Approximate values from a learned model:

With ML-r²SCAN, we obtain for amorphous Si50Ni36N14 oxynitride with 92% N (remark: a learned potential made the glass) a static dielectric constant of 12.0. Calculations on Si on Sb's site in KSb in P21/c (in the growth that favours it most) with ML-r2SCAN+rVV10 with HSE06 band edges (remark: further charges may be stable) yield a formation energy with Fermi level in mid gap of 1.07 eV.